Predictions of a model fitted to DFT (not simulated directly):

When β-Ga$_2$O$_3$ (100) contacted by Sr is calculated with ML-r2SCAN, the interfacial energy is -5.07 J/m2.